The numbers that follow are not calculations or measurements: all are machine-learned estimates of what the specified method would give. Some random noise has been added.

What does ML-r2SCAN give for the interface segregation energy (referenced to the dopant inside the semiconductor, negative if the best interface site attracts it) of the Zn_i defect where W (bcc) meets Ge(111) (remark: an idealized interface)? -1.65 eV.
Entry for an interstitial Al atom at the interface that Si(111) forms with ScPd3 (remark: an idealized interface): ML-r2SCAN dopant segregation energy (positive if the dopant prefers the semiconductor interior to every interface site) = about -3.8 eV.
The ML-r2SCAN result for the best-site segregation energy of interstitial B at the interface between amorphous Al2Si2O7 and Ge(001) (remark: an idealized interface; a learned potential made the glass) is -4.78 eV.
The table lists the ML-r2SCAN segregation energy (dopant energy at the best interface site minus that inside the semiconductor) for one Zr atom in an interstitial position at the interface of VGe2 on Si(111) (remark: an idealized interface) as -2.7 eV.
Property: bulk-to-interface segregation energy; system: Se on the Si sublattice at the boundary between Si(111) and a film of Nb3Ge (remark: an idealized interface); ML-r2SCAN value: about -2.1 eV.
The ML-r2SCAN bulk-to-interface segregation energy for the PtGa2 (fluorite type)/Ge(111) interface with the Al-on-Ge substitution (remark: an idealized interface) is -0.9 eV.
If you need the interfacial segregation energy (energy at the preferred interface site, taking the semiconductor interior as zero) for a single Be atom replacing Si at the interface that Si(001) forms with amorphous Zr0.6Tm0.4O1.54N0.17 (remark: an idealized interface; a learned potential made the glass), ML-r2SCAN gives -0.4 eV.
The ML-r2SCAN interface segregation energy (lowest-energy interface site minus semiconductor bulk site) for an extra Mo atom between lattice sites at the Si(001) face beneath a layer of amorphous Mg0.8Al0.2O1.1 (remark: an idealized interface; a learned potential made the glass) is about -0.04 eV.
The ML-r2SCAN functional places the segregation energy (minimum dopant energy over interface sites minus its energy within the semiconductor) for the B_i defect sitting between the amorphous Ga2O3 film and the Si(001) surface (remark: an idealized interface; a learned potential made the glass) at -1.54 eV.
The ML-r2SCAN value of the segregation energy (dopant energy at the best interface site minus that inside the semiconductor) for La (fcc) on Si(110) with an interstitial Na atom at the interface (remark: an idealized interface) is -0.8 eV.
Using ML-r2SCAN, we find that the segregation energy per atom (most stable interface position minus a position inside the semiconductor) for one Li atom in an interstitial position located at the Ge(001)/ScRu (relaxed from COD 1523180) boundary (remark: an idealized interface) is -0.4 eV.
Evaluating the segregation energy (best interface site versus semiconductor bulk, negative values favour pile-up) for Sn occupying one Si site sitting between the MgGa2 film and the Si(111) surface (remark: an idealized interface) with ML-r2SCAN gives about -0.66 eV.
Modelling an extra S atom between lattice sites in the interfacial region of Yb (fcc)/SiGe(110) (remark: an idealized interface) with ML-r2SCAN, one finds that the segregation energy (negative when the best interface site is more stable than a site inside the semiconductor) is -5.64 eV.
Checked the ML-r2SCAN dopant segregation energy for the In_Si substitutional defect at the plane of contact between amorphous Ti0.8Si0.2O2 and SiGe(001) (remark: an idealized interface; a learned potential made the glass) and got -0.7 eV.
Turning to the Nb_i defect placed at the Mo2B-on-Si(001) interface (remark: an idealized interface), the ML-r2SCAN interface segregation energy amounts to about -2.3 eV.
